These calculated values have been blurred a little, so none is exact

Al1 N1, vacancy-assisted diffusion of substitutional O on N sites, 2+ charge state
functional: approximate DFT (r2SCAN)
remark: The guest and the vacancy have formal charges of one sign, so they may repel, and be kept together only by the definition
E_mig within the (0 0 1) plane: 4.84 eV

Al2O3 (space group C2/m), Br migration by the interstitial mechanism, θ-phase, charge -1
functional: approximate DFT (r2SCAN)
remark: In r2SCAN a form with the displaced host atom further from the guest, or the host further rearranged, lies up to 0.5 eV below the lowest compact form
migration barrier along [0 1 0]: 1.41 eV

Y3Al5O12 (space group Ia-3d), Ar migration by the interstitial mechanism, garnet, charge 0
functional: approximate hybrid DFT (HSE06)
remark: In r2SCAN a form with the displaced host atom further from the guest, or the host further rearranged, lies up to 0.5 eV below the lowest compact form
three-dimensional migration energy: 0.4 eV

Ga1 N1, Snᵢ migration, 2+ charge state
functional: approximate hybrid DFT (HSE06)
E_mig within the (0 0 1) plane: 1.43 eV

In2O3 (space group Ia-3), Mg migration by the vacancy mechanism, bixbyite, on In's site, paired with a vacancy of In, charge -4
functional: approximate hybrid DFT (HSE06)
remark: The guest and the vacancy have formal charges of one sign, so they may repel, and be kept together only by the definition
three-dimensional migration energy: 1.39 eV

SiGe (space group F-43m), Br migration by the interstitial mechanism, ordered zinc-blende, charge +1
functional: approximate hybrid DFT (HSE06)
remark: At the highest saddle the closed shell isn't the lowest electronic state
three-dimensional migration energy: 2.14 eV

zircon-type ZrSiO₄ (space group No. 141), Snᵢ migration, 4+ charge state
functional: approximate DFT (r2SCAN)
remark: In r2SCAN a form with the displaced host atom further from the guest, or the host further rearranged, lies up to 0.6 eV below the lowest compact form
migration barrier along [0 0 1]: 1.13 eV

rutile GeO₂ (space group No. 136), vacancy-assisted diffusion of substitutional F on O sites, 1+ charge state
functional: approximate DFT (r2SCAN)
three-dimensional migration energy: 3.64 eV